We used a machine-learned model to estimate what the named method would give for every value below; these are not calculations or measurements. Some random noise has been added.

The interstitial trapping energy for the defect in Si (Fd-3m) made by adding Pt at an interstitial site to a monovacancy with one Ga substituted in its first shell (remark: all defects neutral), according to ML-estimated HSE06, is about 4.8 eV.
For a system consisting of a defect pair in SiGe with the Ag-on-Ge substitution next to a single S atom replacing Si, the ML-estimated HSE06 neutral binding energy (referenced to the two isolated neutral defects, positive if pairing is favoured) is 2.31 eV.
For the neutral-pair binding energy (positive when the pair is more stable than its separate neutral parts) of a defect pair in Si with substitutional Ti on the Si site next to a single W interstitial, ML-estimated HSE06 yields 1.54 eV.
If ML-estimated HSE06 is used for the Zn interstitial attached to the vacancy-dopant cluster Ga4V in Si, the resulting interstitial binding energy (relative to the existing neutral cluster and a distant neutral interstitial, positive if bound) is 3.05 eV.
This section concerns a vacancy whose nearest neighbours include two As in Ge (Fd-3m) with a single Hf interstitial attached, whose incremental binding energy (separate cluster and interstitial minus the combined complex, all neutral) in ML-estimated HSE06 is 3.17 eV.
For the complex formed when an extra Cr atom between lattice sites joins a vacant site bordered by one B in substitutional positions in Ge (Fd-3m) (remark: all defects neutral), we find the ML-estimated HSE06 interstitial trapping energy to be 4.3 eV.
The entry for an extra Hf atom between lattice sites bound to a complex of one vacancy and three Mg on adjoining lattice sites in silicon records the ML-estimated HSE06 sequential binding energy (energy with which the preformed neutral cluster holds one further neutral interstitial) as 1.55 eV.
Turning to the 1NN complex of Ba at a site normally held by Ge with the Sr_Ge substitutional defect in germanium, the ML-estimated HSE06 pair dissociation energy (energy needed to split the neutral pair into isolated neutral defects) amounts to 2.2 eV.
Question: For one Zr atom in an interstitial position attached to a complex of one vacancy and three N on adjoining lattice sites in Si, what is the attachment energy (one extra neutral interstitial joining a neutral cluster, positive if bound) in ML-estimated HSE06? Answer: 3.1 eV.
As for a single In atom replacing Ge and Nb substituting for Si on neighbouring sites in SiGe (F-43m), the neutral-pair binding energy (positive when the pair is more stable than its separate neutral parts) with ML-estimated HSE06 comes out at 0.5 eV.
The short answer is that the ML-estimated HSE06 defect-pair binding energy for a defect pair in SiGe, ordered as zinc blende (the real alloy is random) with Sb at a site normally held by Ge next to a single Pt atom replacing Ge (remark: all defects neutral) is 1.3 eV.
